ML estimates for known or invented materials (not simulated directly).

[ML-r2SCAN+rVV10] Re3Nb2Ni3 (space group P63/mcm): shear modulus μ = 121 GPa
[ML-DFT (PBEsol)] Sr2Ga3Cu9Pt (space group P21/m): shear modulus μ = 35.9 GPa
[ML-r2SCAN meta-GGA] CsTa5TiNi11Te8 (space group P3m1): shear modulus μ = 22.7 GPa
[ML-r2SCAN meta-GGA] Sr8AuN4 (space group Pmc21): shear modulus μ = 16.4 GPa
[ML-r2SCAN meta-GGA] Sr3SnGe2O8 (space group Pnma): shear modulus μ = 34.0 GPa
[ML-r2SCAN+U+rVV10] PtMoO4 (space group C2/c): shear modulus μ = 19.2 GPa
[ML-r2SCAN meta-GGA] TaMnAl (space group Imma): shear modulus μ = 124 GPa
[ML-r2SCAN meta-GGA] SiNi5 (space group P4/mmm): shear modulus μ = 96 GPa
[ML-r2SCAN meta-GGA] Ca4Fe12Co7Rh (space group P1): shear modulus μ = 45.2 GPa
[ML-r2SCAN+U] Na3Mg8Ge3O14 (space group Cmcm): shear modulus μ = 70 GPa
[ML-r2SCAN meta-GGA] KTl3Pb4I12 (space group I4mm): shear modulus μ = 5.5 GPa
[ML-r2SCAN meta-GGA] Te12Zr9Mo2O36 (space group R-3m): shear modulus μ = 37.2 GPa